ML-r2SCAN+rVV10 with HSE06 band edges gives R-3m Bi2Se3(0001) on R-3m Cs2O(0001) a valence-band offset (film minus the substrate) of -0.67 eV.